Surrogate-model predictions

ML-estimated DFT-HSE06 run on β-gallia (space group C2/m, no. 12), pair made of the O self-interstitial and Na in an interstitial position finished: association energy for Na_i⁺ + O_i⁺ ⇌ (Na_i–O_i)²⁺ (> 0 is attractive) = -0.17 eV